Properties predicted by machine learning (not calculations):

ML-r²SCAN+rVV10 shifted to the HSE06 gap gives PtTb6Br10 in No. 2 an optical birefringence at 589 nm of 0.5. ML-r²SCAN+rVV10 shifted to the HSE06 gap gives ScAsSe3 in No. 11 an optical birefringence at 589 nm of 0.9. ML-r²SCAN+U shifted to the HSE06 gap predicts that nickel pyrovanadate (Ni2V2O7) in No. 2 has an optical birefringence at 589 nm of 0.15. ML-r²SCAN+rVV10 shifted to the HSE06 gap gives Ca3Cs2F8 in No. 12 an optical birefringence at 589 nm of 0.006. ML-r²SCAN+rVV10 shifted to the HSE06 gap gives C14H14Cu2I2O4 in C2/c an optical birefringence at 589 nm of 0.3. ML-r²SCAN+rVV10 shifted to the HSE06 gap gives Cs3NaLa4Po8 in P63/mmc an optical birefringence at 589 nm of 0.3. ML-r²SCAN shifted to the HSE06 gap predicts that NbLaCa2N4 in No. 31 has an optical birefringence at 589 nm of 0.08. ML-r²SCAN+U shifted to the HSE06 gap predicts that Sr2CoAlO5 in P1 has an optical birefringence at 589 nm of 0.3. ML-r²SCAN shifted to the HSE06 gap predicts that W2CuYBa4O12 in No. 123 has an optical birefringence at 589 nm of 0.10. ML-r²SCAN+U shifted to the HSE06 gap predicts that Ni2FeV8Ti5O32 in No. 2 has an optical birefringence at 589 nm of 0.21. ML-r²SCAN+rVV10 shifted to the HSE06 gap gives KGeSi2As3 in No. 12 an optical birefringence at 589 nm of 0.5. ML-r²SCAN shifted to the HSE06 gap predicts that Mg3Li2RbH9 in No. 166 has an optical birefringence at 589 nm of 0.012. ML-r²SCAN shifted to the HSE06 gap gives HgZn2Be3Mg2Te8 in No. 6 an optical birefringence at 589 nm of 0.09. ML-r²SCAN shifted to the HSE06 gap predicts that LaScSe3 in Cmcm has an optical birefringence at 589 nm of 0.14. an ML model of an independent-particle absorption spectrum (r²SCAN, shifted to HSE06's gap) gives BiNb7O19 in P-6c2 an optical birefringence at 589 nm of 0.07. ML-r²SCAN shifted to the HSE06 gap with spin–orbit coupling predicts that C10H10Br2Cl4N2O2Pa in No. 12 has an optical birefringence at 589 nm of 0.3. ML-r²SCAN shifted to the HSE06 gap predicts that MgCoO3 in No. 14 has an optical birefringence at 589 nm of 0.5. ML-r²SCAN shifted to the HSE06 gap gives Mg3K2F8 in No. 12 an optical birefringence at 589 nm of 0.004. ML-r²SCAN shifted to the HSE06 gap predicts that K3Tl(PO4)2 in C2/m has an optical birefringence at 589 nm of 0.05. ML-r²SCAN+rVV10 shifted to the HSE06 gap gives NdCs3Cl6 in No. 57 an optical birefringence at 589 nm of 0.009. ML-r²SCAN+rVV10 shifted to the HSE06 gap gives PaNa2Cl6 in No. 14 an optical birefringence at 589 nm of 0.009. ML-r²SCAN+rVV10 shifted to the HSE06 gap predicts that CaBaLi2Sb2 in No. 26 has an optical birefringence at 589 nm of 0.25. ML-r²SCAN shifted to the HSE06 gap with spin–orbit coupling predicts that TiCdBi2O6 in No. 185 has an optical birefringence at 589 nm of 0.08. ML-r²SCAN shifted to the HSE06 gap predicts that HfCaTeO6 in No. 149 has an optical birefringence at 589 nm of 0.11. an ML model of an independent-particle absorption spectrum (r²SCAN+rVV10, shifted to HSE06's gap) predicts that Pb4W7S14Cl8 in P3 has an optical birefringence at 589 nm of 0.4. ML-r²SCAN+rVV10 shifted to the HSE06 gap predicts that RbIn3Br6 in P21/c has an optical birefringence at 589 nm of 0.07. ML-r²SCAN+rVV10 shifted to the HSE06 gap gives NdCs2P2S7 in No. 14 an optical birefringence at 589 nm of 0.09. ML-r²SCAN shifted to the HSE06 gap gives K8Na3HfFe3H24 in C2/m an optical birefringence at 589 nm of 0.022. ML-r²SCAN shifted to the HSE06 gap gives Cu7BaK3S6 in No. 12 an optical birefringence at 589 nm of 0.4. ML-r²SCAN+U shifted to the HSE06 gap gives Pb2Fe2O5 in Ima2 an optical birefringence at 589 nm of 0.07. ML-r²SCAN+U shifted to the HSE06 gap predicts that Cu2Al2Mn7O19 in No. 1 has an optical birefringence at 589 nm of 0.25. ML-r²SCAN shifted to the HSE06 gap gives BaIr2O6 in P-31m an optical birefringence at 589 nm of 1.3.